ML estimates for possibly hypothetical materials (not simulated directly).

ML-r2SCAN on a learned potential's paths gives V(N) migration in orthorhombic Ga₂Ni₇BN₇ [Cmcm] (path: the easiest) an activation barrier for hopping of 1.45 eV.